# A fitted model's guesses (not calculations)

ML-r2SCAN run on Cd15Al [P-6m2] finished: imaginary part of the dielectric constant due to interband transitions at 0.75 eV = 47.2
ML-r2SCAN run on Fe2Al2Pt3 [Cmmm] finished: imaginary part of the dielectric constant due to interband transitions at 0.75 eV = 36.2
ML-r2SCAN run on PdAu2Zn [I4/mmm] finished: imaginary part of the dielectric constant due to interband transitions at 0.75 eV = 20.3
ML-r2SCAN run on Ba3Ti5Al7VAu6 [Pmm2] finished: imaginary part of the dielectric constant due to interband transitions at 0.75 eV = 34.7
ML-r2SCAN run on LaIrPt2Al4 [R-3m] finished: imaginary part of the dielectric constant due to interband transitions at 0.75 eV = 33.3
ML-r2SCAN run on Zn3AgIn2 [P4/mmm] finished: imaginary part of the dielectric constant due to interband transitions at 0.75 eV = 73
ML-r2SCAN run on Sc3Ni4Zn2 [C2/m] finished: imaginary part of the dielectric constant due to interband transitions at 0.75 eV = 46.8
ML-r2SCAN run on VAuAl [P4/nmm] finished: imaginary part of the dielectric constant due to interband transitions at 0.75 eV = 23.1
ML-r2SCAN run on Sr2Ag6In [Pmm2] finished: imaginary part of the dielectric constant due to interband transitions at 0.75 eV = 56
ML-r2SCAN run on PrSiB3 [Cmmm] finished: imaginary part of the dielectric constant due to interband transitions at 0.75 eV = 35.9
ML-r2SCAN run on Ca2Ta5GaSn4Ru2 [C2/m] finished: imaginary part of the dielectric constant due to interband transitions at 0.75 eV = 26.4
ML-r2SCAN run on Zr7Sn3C2 [I4/mmm] finished: imaginary part of the dielectric constant due to interband transitions at 0.75 eV = 38.1